Estimates for ideal, clean interfaces

{"formula": "AcH2(110) deposited on TmMg(100)", "xc": "ML-estimated r2SCAN+rVV10", "separation work [J/m2]": 1.57}
{"formula": "Na2PtO2(001) deposited on ThNiSn(100)", "xc": "ML-estimated r2SCAN+rVV10", "separation work [J/m2]": 1.35}